Values estimated by a neural network for known or invented materials

Formula; Space group; Case; Theory; Remark; Result
Rb2WO4; Cmme; (110) surface; ML-r2SCAN+rVV10; -; surface energy γ 0.31 J m-2
Sr2CaO3; P-3m1; Mn on Ca's site, in the growth that favours it most; ML-r2SCAN with HSE06 band edges; further charges may be stable; formation energy with the Fermi level at midgap 0.71 eV
Mo5Si2; P42/n; -; ML-r2SCAN; -; E_f -0.25 eV atom⁻¹
CaTeS2; P4/mmm, #123; -; ML-r2SCAN+rVV10; -; free-carrier plasma frequency 7.07 eV
Ti3Be on amorphous HfO2 with 4.5 O/nm² between them; -; -; ML-r2SCAN; "a learned potential made the glass; this method failed a lab check"; effective metal work function 3.63 eV
Sr3La2Te2; Pbcm; (201) surface; ML-r2SCAN; -; surface energy γ 0.52 J m-2
NiScF5 (nickel scandium fluoride); C2/c, #15; -; ML-r2SCAN+U+rVV10 and HSE06; -; static k value 6.8
HfB2 on a BP(001) substrate; -; -; ML-r2SCAN; -; interfacial energy γ 2.48 J m-2
LaP(100) [Fm-3m]/SrY2O4(001) [Pnma] junction; -; -; ML-r2SCAN+rVV10 with HSE06 band edges; -; band offset VBM(LaP) − VBM(SrY2O4) 3.07 eV
SrLaVO4 (strontium lanthanum vanadium oxide); Cc, #9; -; ML-r2SCAN+U; without LO-TO splitting; maximum zone-center phonon frequency (no LO-TO splitting) 674 cm⁻¹
In4Sc2Lu4Y2Ba2O3 (101); I4mm, #107; -; ML-r2SCAN; -; surface energy γ 0.97 J m-2
La2YGe2; C2/m; -; ML-r2SCAN; -; resistivity ρ at 300 K 197 micro-ohm cm
Sn(100) contact to BiOI monolayer; -; -; ML-r2SCAN+rVV10 with HSE06 band edges; this method failed a lab check; Schottky barrier Φ_n -0.34 eV
Na2ScF5; P4/mmm; (001) surface, from the bulk band edges; ML-r2SCAN; -; ionization energy 7.39 eV
C6H20N4As; P-1; -; ML-r2SCAN+rVV10; -; predicted electronic band gap 3.11 eV
Na2Mg3Br8; R-3m; -; ML-r2SCAN+U+rVV10; -; CBM effective mass 0.32 m0